Estimates, from a fitted model

For each compound: ML-estimated electron effective mass [m₀]; ML-estimated bandgap [eV]; ML-estimated bulk modulus [GPa]; ML-estimated enthalpy of formation [eV/atom]
K₀.₉₆Hf₀.₀₄As is 0.66 1.09 18.8 -0.53
antimony monoiodide is 0.221 0.94 16.9 -0.20
As2GeMg is 0.096 1.49 63 -0.34
KHoSe2 is 0.54 3.17 40.4 -1.99
W₃Cl₈ is 4.39 2.34 18.5 -0.92
InGaZnSe₄ is 0.156 2.18 41.7 -0.76
In₁.₅₃Cd₁.₁₅Sc₀.₁₇Sn₀.₁₅O₄ is 0.234 3.23 156 -1.84
In₁.₇Cd₁.₁₅Sn₀.₁₄₄Pt₀.₀₀₆O₄ is 0.217 3.13 159 -1.72
ZnSe0.75S0.25 is 0.160 2.78 68 -0.91
KHgSb₀.₂₅As₀.₇₅ is 0.0496 0.13 28.5 -0.39
GeTe₂PtS is 0.268 0.78 39.6 -0.34
BRuBr₆ is 3.91 1.90 9.8 -0.53
Pb0.99Eu0.01Te [Fm-3m] is 0.055 0.34 40.8 -0.38
KSbCd is 0.093 0.33 25.2 -0.46
Tb₃AlMoO₉ is 3.69 2.96 156 -3.32
In₀.₅₄B₀.₄₆N is 0.309 2.53 178 -0.41